Calculated results with some random noise added

When a complex of a C_Si substitution and phosphorus in place of one silicon atom in α-quartz SiO2 is calculated with approximate HSE06, the reaction energy gain for C_Si(0) + P_Si(+1) → C_Si–P_Si(+1) is 0.22 eV.
When a complex of F on the O site and Sr at a Hf site in Hf0.5Zr0.5O2 in hafnia's polar orthorhombic form, with Hf and Zr in alternate (001) planes is calculated with approximate HSE06, the binding energy (positive if they attract) (F_O(-1) + Sr_Hf(-2) → F_O–Sr_Hf(-3)) is 0.66 eV.